Estimates, from a fitted model

Columns: ML-estimated formation enthalpy [eV/atom]; ML-estimated compression modulus [GPa]
DyH₃: -0.63 90
Fe₂PbCl₆: -1.19 26
YSnAs₂O₇F₃: -2.37 57
Ge₄Bi₂S₇: -0.41 30
Eu3PO7: -3.32 130
Zr₃GaN₂: -1.49 190
Y₂W₀.₃Se₀.₇O₆: -2.88 140
P2 N2K2O5: -1.01 17
Ga₂Pd₃: -0.67 150
K₀.₉₂Na₀.₀₈FeAs (P4/nmm, tetragonal): -0.41 37
TeI₂: -0.09 13
Cs₂Sn₀.₉₇Ge₀.₀₃Cl₆: -1.79 10
Co₂₃O₆: -0.35 170
VCo₂: -0.14 210
Si3Ni: -0.21 130
Pnma Sm5Ga4: -0.63 61